About these data: all values are estimated by a machine-learned model of the named method and are neither calculated nor measured. Some random noise has been added.

The ML-predicted r2SCAN number for the relaxed interfacial work of separation of Co(0001) on YOF(0001) (rhombohedral oxyfluoride structure) with a sheet density of 5.4e14 H atoms per cm² between them (remark: not checked against measurements) is 0.2 J/m².
The ML-predicted HSE06 number for the trapping energy (energy released when the neutral cluster binds one more neutral interstitial) of the complex formed when a single Ag interstitial joins a dopant-vacancy complex of composition BV in Ge is about 3.98 eV.
At the ML-predicted HSE06 level, the neutral-pair binding energy (positive when the pair is more stable than its separate neutral parts) for Br occupying one Si site adjacent to an extra Zr atom between lattice sites in SiGe is 2.3 eV.
For the interface between Rh(111) and LaPO4(010) (monazite structure) containing a sheet density of 5.8e14 Cl atoms per cm² (remark: not checked against measurements), the ML-predicted r2SCAN relaxed work of separation (cost per unit area of detaching the film, with the impurity on the more favourable face) is 0.2 J/m².
ML-predicted HSE06 predicts the neutral-pair binding energy for the nearest-neighbour pair of a single Na interstitial and Bi at a site normally held by Sb in GaSb (F-43m) to be 0.59 eV.
ML-predicted HSE06 pairwise binding energy for B substituting for Ge in the first coordination shell of interstitial Pd in SiGe (remark: all defects neutral): 0.93 eV.
Entry for SiGe (F-43m) with a single O atom replacing Si sitting right next to a single Si vacancy: ML-predicted HSE06 binding energy (separated minus paired, all defects neutral) = 1.3 eV.
Within ML-predicted HSE06, the defect-defect binding energy for an interstitial Ti atom next to the Sc_Al substitutional defect in α-Al2O3 (remark: all defects neutral) comes to 1.4 eV.
The ML-predicted HSE06 functional places the complex binding energy (sum of the two neutral formation energies minus that of the neutral pair) for one Ru atom in an interstitial position with Pt at an interstitial site as its nearest neighbour in wurtzite AlN at 2.2 eV.
The ML-predicted HSE06 prediction for the pair binding energy of Sc on a host lattice site immediately neighbouring one Li atom in an interstitial position in Si (remark: all defects neutral) is about 1.6 eV.
In the case of the Al adatom with an extra Zn atom on the monolayer as its nearest neighbour in monolayer WS2, the defect-pair binding energy (all species neutral, positive for attraction) from ML-predicted HSE06 is 1.74 eV.
For the interface between Au(111) and pseudobrookite-type Ta3N5(011) containing C at 1 monolayer coverage (remark: this method failed its lab check), the impurity-modified work of separation expected from ML-predicted r2SCAN+rVV10 is 0.8 J/m².
Note that the ML-predicted r2SCAN relaxed interfacial work of separation for an interface holding F impurities at 6.3e14 cm⁻² between Sn(100) and B-ended ScB2(0001) (aluminium diboride structure) (remark: not checked against measurements) is 1.50 J/m2.
